The following values are all machine-learning estimates of the named functional's results, rather than calculations or measurements. Some random noise has been added.

Going by estimated r2SCAN, the work of separation after relaxation for an interface holding F at 9.7 atoms per nm² between Rh(111) and Li₂CO₃(001) (zabuyelite type) (remark: not checked against measurements) should be about 0.4 J/m2.
As for Sr(001) in contact with Ti-terminated TiB₂(0001) (aluminium diboride type) across an interface containing N at 9.9 atoms per nm² (remark: not checked against measurements), the interfacial work of separation with estimated r2SCAN comes out at 2.8 J/m2.
For the Bi(0001)-on-Mo₂C(111) (ζ-Fe2N type) interface carrying 5.4 C atoms per square nanometre (remark: not checked against measurements), the estimated r2SCAN relaxed film-substrate work of separation is about 0.62 J/m2.
The estimated r2SCAN result for the work of separation after relaxation of Bi(0001) on Ga₂O₃(100) (β-gallia structure) with 4.7e14 F atoms per square centimetre where the two meet (remark: not checked against measurements) is about 0.42 J/m2.
In estimated r2SCAN, the relaxed adhesion energy (work per area to split the interface, minimized over which surface keeps the impurity) associated with the Cu(111)/TiO2-terminated SrTiO₃(001) (cubic perovskite type) interface with 13.2 atoms of Al per square nanometre (remark: not checked against measurements) is 1.06 J/m2.
The predicted work of adhesion (energy per area to part the interface into relaxed surfaces, leaving the impurity where the energy is lower) for an interface holding 9.6e14 B atoms per square centimetre between Sb(0001) and Sr-terminated SrMoO₃(001) (cubic perovskite type) (remark: this method has passed no lab check, and failed one on pairs that react), using estimated r2SCAN+rVV10, is 0.8 J/m2.
The relaxed separation energy per unit area that estimated r2SCAN+rVV10 assigns to the Au(001)/CaWO₄(001) (scheelite type) boundary decorated with Ti at 2.8 atoms per nm² (remark: this method failed a lab check: a work of adhesion's change between two substrates) is about 0.90 J/m2.
The estimated r2SCAN relaxed separation work (lower of the values for leaving the impurity on the film or on the substrate) for the Cu(111)/Al₂O₃(112̄0) (corundum structure) boundary decorated with Al at 8.4 atoms per nm² (remark: not checked against measurements) is 1.1 J/m2.
If you need the impurity-modified work of separation for Cr(110) in contact with Pd₂Si(112̄1) (Fe2P type) across an interface containing B at a coverage of 0.56 ML (remark: not checked against measurements), estimated r2SCAN gives 2.9 J/m2.
We consider Au(111) on SnO₂(110) (rutile type) with 3.5 atoms/nm² of H trapped beneath the film (remark: this method failed a lab check: a work of adhesion's change between two substrates), for which the estimated r2SCAN+rVV10 work of separation (relaxed, with the impurity staying on whichever surface gives the lower energy) is about 0.4 J/m2.
Going by estimated r2SCAN+rVV10, the relaxed film-substrate work of separation for a layer of Al₃Sc(111) on a substrate of WSi-terminated W₅Si₃(110) (W5Si3 type) with P at 3/4 monolayer coverage sandwiched between them (remark: this method has passed no lab check, and failed one on pairs that react) should be 1.8 J/m2.
Note that the estimated r2SCAN+rVV10 interfacial work of separation (both surfaces relaxed, impurity retained by the one that binds it more strongly) for Pt(111) on PdCoO₂(011̄2) (delafossite type) with 6.8 atoms/nm² of B where the two meet (remark: this method has passed no lab check, and failed one on pairs that react) is 2.57 J/m2.
Checked the estimated r2SCAN+rVV10 interfacial work of separation for Rh(111) on ZrO₂(1̄11) (baddeleyite structure) with 11.3 H atoms per square nanometre trapped beneath the film (remark: this method failed a lab check: a work of adhesion's change between two substrates) and got 0.6 J/m2.
